Q: What does ML-DFT-r2SCAN give for NbB6 in R-3c?
A: The formation energy is -0.2 eV/atom.